Estimated by a model fitted to DFT

BaSnF₆ (011̄2) [R3̄]/CuBSe₂ (110) [I4̄2d] | ML-r²SCAN+rVV10 | work of separation 0.4 J/m²